B4 Ge1 O7 in Cc / ML-r2SCAN+U / zero-point vibrational energy 122 meV per atom
Ag1 In1 Sn1 Te4 in I4̄ / ML-r2SCAN+rVV10 / zero-point vibrational energy 19.1 meV per atom
cadmium disulfate in P1̄ / ML-DFT (r2SCAN) / zero-point vibrational energy 94 meV per atom
Mg1 O6 Sn1 Te1 in P312 / ML-DFT (r2SCAN) / zero-point vibrational energy 75 meV per atom
MgCdGe2As4 in P1 / ML-DFT (r2SCAN) / zero-point vibrational energy 32.3 meV per atom
Ca1 F6 Re1 in C2/c / ML-r2SCAN+rVV10 / zero-point vibrational energy 51.3 meV per atom
La1 P4 Sb1 in P2₁/m / ML-DFT (r2SCAN) / zero-point vibrational energy 41.4 meV per atom
Ba2 Ca10 Se13 Si1 in P3 / ML-r2SCAN+rVV10 / zero-point vibrational energy 26.3 meV per atom
In1 K1 P1 Sb3 in P2₁/m / ML-DFT (r2SCAN) / zero-point vibrational energy 23.8 meV per atom
PbAl3(AsO4)(SO4)(OH)6 in R3m / ML-r2SCAN+U / zero-point vibrational energy 139 meV per atom
Al1 Cu2 Ge2 Sb1 in Cc / ML-DFT (r2SCAN) / zero-point vibrational energy 31.0 meV per atom
hexalithium uranate in R3̄m / ML-DFT (r2SCAN) / zero-point vibrational energy 73.7 meV per atom
BaCuF5 in Aem2 / ML-r2SCAN+U / zero-point vibrational energy 48.6 meV per atom
Ca3 Cr2 O6 in I4/mmm / ML-r2SCAN+U / zero-point vibrational energy 62.1 meV per atom
Pd20Rb7 in R-3 / ML-DFT (r2SCAN) / zero-point vibrational energy 19.7 meV per atom
Y2SiO5 in R-3 / ML-DFT (r2SCAN) / zero-point vibrational energy 76 meV per atom
Fr2K12Cd3As2Cl30 in P-1 / ML-r2SCAN+rVV10 / zero-point vibrational energy 25.4 meV per atom
Cd1 Mg1 S2 in Pmc2₁ / ML-DFT (r2SCAN) / zero-point vibrational energy 39.1 meV per atom
Ba1 Ce2 In2 O7 in P4₂/mnm / ML-DFT (r2SCAN) / zero-point vibrational energy 48.7 meV per atom
Cl4 F1 Ta1 in I4̄ / ML-r2SCAN+rVV10 / zero-point vibrational energy 37.4 meV per atom
Au1 Cr1 Ni1 O4 in Imma / ML-r2SCAN+U / zero-point vibrational energy 66.0 meV per atom
Cu3VSe2S2 in Cmm2 / ML-DFT (r2SCAN) / zero-point vibrational energy 38.1 meV per atom
B1 Ge1 S1 Se1 in I2₁2₁2₁ / ML-DFT (r2SCAN) / zero-point vibrational energy 55.8 meV per atom
Sn3 V2 in P1̄ / ML-DFT (r2SCAN) / zero-point vibrational energy 27.4 meV per atom
K1 Li6 O6 Sb1 in R3̄m / ML-DFT (r2SCAN) / zero-point vibrational energy 76 meV per atom
Ca2 S4 Zr1 in Pma2 / ML-DFT (r2SCAN) / zero-point vibrational energy 37.0 meV per atom
Gd1 O3 V1 in Pnma / ML-r2SCAN+U / zero-point vibrational energy 63.4 meV per atom
Ca1 Co1 La1 Nb1 O6 in Pc / ML-r2SCAN+U / zero-point vibrational energy 59.2 meV per atom
Cd2 Se3 Zn1 in Imm2 / ML-r2SCAN+rVV10 / zero-point vibrational energy 24.7 meV per atom
Ag6 F12 Si1 in R3̄ / ML-DFT (r2SCAN) / zero-point vibrational energy 41.7 meV per atom
Ac3 O7 Pt1 in Cmcm / ML-DFT (r2SCAN) / zero-point vibrational energy 51.4 meV per atom
Be1 La3 S7 V1 in P6₃ / ML-r2SCAN+rVV10 / zero-point vibrational energy 39.9 meV per atom